Machine-learning estimates, not calculations

Crystal	Theory	Remark	Work of separation W_sep [J/m²]
Fm-3m Pd(110) on Fd-3m Bi2Sn2O7(110)	surrogate r²SCAN+rVV10	this method failed a lab check: work of separation	0.98
Nb3B2 (100)/NaScO2 (10-14)	surrogate r²SCAN+rVV10	this method failed a lab check: work of separation	1.68
Ac (100)/Nb3Au (100)	surrogate r²SCAN+rVV10	-	2.66
Ir (001)/TiSi-terminated Mn5Si3-type Ti5Si3 (0001) interface	surrogate r²SCAN+rVV10	this method has passed no lab check, and failed one on pairs that react	5.4
Pnma IrSi(011) on P-3m1 Nd2O2Se(0001)	surrogate r²SCAN+rVV10	this method failed a lab check: work of separation	1.55
YCo5 (10-10)/Sn (100)	surrogate r²SCAN+rVV10	-	3.34
TmAu (110)/Co2MnGa (111)	surrogate r²SCAN+rVV10	-	3.42
TbAs (100)/Zr3AlN (001)	surrogate r²SCAN+rVV10	-	2.04
Fd-3m SrPd2(111) on Fm-3m ZrO2(111)	surrogate r²SCAN+rVV10	this method failed a lab check: work of separation	1.19
R-3 Y6WO12(10-11) on R3m KBrO3(11-20)	surrogate r²SCAN+rVV10	-	0.98
TiSi2 (010) [Fddd]/Mg2V2O7 (001)	surrogate r²SCAN+rVV10	this method failed a lab check: work of separation	1.12
Fm-3m HoTe(100) on Im-3 CoSb3(110)	surrogate r²SCAN+rVV10	this method failed a lab check: work of separation	1.39
YRh2 (111)/RbO (011)	surrogate r²SCAN+rVV10	this method failed a lab check: work of separation	1.09
TiN (001)/Sr-terminated cubic perovskite-type SrMoO3 (001) interface	surrogate r²SCAN+rVV10	this method has passed no lab check, and failed one on pairs that react	0.91
Ta (110)/SnS2 (0001)	surrogate r²SCAN+rVV10	this method failed a lab check: work of separation	3.69
R-3m Sr3P2O8(01-12) on Cmcm CaPtO3(110)	surrogate r²SCAN+rVV10	-	1.63
V3Ge (100)/BaSb2O6 (10-12)	surrogate r²SCAN+rVV10	this method failed a lab check: work of separation	2.53
MgAl2Se4 (0001)/BP (111)B	surrogate r²SCAN+rVV10	-	0.22
Bi3Se4 (0001)/Bi2O2S (110)	surrogate r²SCAN+rVV10	this method failed a lab check: work of separation	0.24
CaNb2O6 (010)/SiO2 (110) [I-42d]	surrogate r²SCAN+rVV10	-	2.03
tetragonal BaTiO3 (110)/orthorhombic CaSnO3 (010)	surrogate r²SCAN+rVV10	-	1.5
CuZn(110) on CeO2(111) (fluorite structure)	surrogate r²SCAN+rVV10	this method failed a lab check: a work of adhesion's change between two substrates	1.28
Hf5Si3 (10-11)/RbO (011)	surrogate r²SCAN+rVV10	this method failed a lab check: work of separation	0.91
Ni3N (10-11)/β-MoTe2 (001)	surrogate r²SCAN+rVV10	-	1.84